Calculated results with some random noise added

o-HfO2 [Pca21, orthorhombic], substitutional Mg impurity at the Hf site adjacent to a substitutional Ti impurity at the Hf site by approximate HSE06 (remark: the host may rearrange around Mg_Hf–Ti_Hf(0); the host may rearrange around Mg_Hf(0)) → binding energy Eb for neutral pair from neutral constituents (positive = bound) 0.83 eV
ordered Hf0.5Zr0.5O2 [Pc, monoclinic], substitutional Sc impurity at the Hf site adjacent to a substitutional Sr impurity at the Hf site, an ordered alloy by approximate HSE06 (remark: the host may rearrange around Sc_Hf–Sr_Hf(+1); the host may rearrange around Sr_Hf(+1)) → binding energy Eb for (Sc_Hf–Sr_Hf) (q = +1) from Sc_Hf (q = 0) + Sr_Hf (q = +1) (positive = bound) 0.88 eV